Estimates for ideal, clean interfaces

Crystal; Method; Remark; Work of separation [J/m²]
NbB (010) [Cmcm] deposited on Lu2O3 (100) [Ia-3]; surrogate r2SCAN+rVV10; this method failed a lab check: work of separation; 1.6
CdP2 (110) [Pna2_1] deposited on HfSe3 (10-1) [P2_1/m]; surrogate r2SCAN+rVV10; -; 0.5
TaON (100) [P2_1/c] deposited on Ga2O3 (01-12) [R-3c]; surrogate r2SCAN+rVV10; -; 3
YH2 (111) [Fm-3m] deposited on Cu6Sn5 (001) [C2/c]; surrogate r2SCAN+rVV10; -; 1.7
LuS (100) [Fm-3m] deposited on ZnGeN2 (100) [Pna2_1]; surrogate r2SCAN+rVV10; this method failed a lab check: work of separation; 2.4
LaSe (100) [Fm-3m] deposited on Sr2Nb5O9 (001) [P4/mmm]; surrogate r2SCAN+rVV10; -; 2.1
Mo3Si (100) [Pm-3n] deposited on Ti3AlC2 (0001) [P6_3/mmc]; surrogate r2SCAN+rVV10; -; 4.3
Fddd TiSi2(010) on Fm-3m RbH(100); surrogate r2SCAN+rVV10; this method failed a lab check: work of separation; 0.9